Surrogate-model predictions

1. hexagonal WC (10-11)/hexagonal MoN (10-11): estimated r2SCAN+rVV10 work of interfacial separation 6.11 J/m²
2. orthorhombic LaAsTe (001)/monoclinic NdS2 (010): estimated r2SCAN+rVV10 work of interfacial separation 1.12 J/m²
3. P6/mmm LaZn5(0001) on F-43m ZnS(110): estimated r2SCAN+rVV10 (remark: this method failed a lab check: work of separation) work of interfacial separation 1.05 J/m²
4. scheelite CaWO4 (001)/spinel MgSc2S4 (100): estimated r2SCAN+rVV10 work of interfacial separation 0.86 J/m²
5. cubic Fe (110)/C15 YRh2 (100): estimated r2SCAN+rVV10 work of interfacial separation 3.57 J/m²
6. R-3m PdCoO2(0001) on Pnma GdAlO3(110): estimated r2SCAN+rVV10 (remark: this method failed a lab check: work of separation) work of interfacial separation 2.28 J/m²
7. hexagonal WC (10-11)/trigonal CaMg2As2 (0001): estimated r2SCAN+rVV10 (remark: this method failed a lab check: work of separation) work of interfacial separation 2.11 J/m²
8. cubic GaAs (111)B/orthorhombic OsP2 (010): estimated r2SCAN+rVV10 work of interfacial separation 1.52 J/m²